SrMgPt₂As₂ [P6₃/mmc, no. 194] was studied in ML-DFT-r2SCAN, where its ρ × λ (worst axis) equals 23.6 ×10⁻¹⁶ Ω m².
Ba₃Cu₁₁Si₃SnPd₅ [Fmmm, no. 69] was studied in ML-DFT-r2SCAN, where its ρ × λ (worst axis) equals 36.4 ×10⁻¹⁶ Ω m².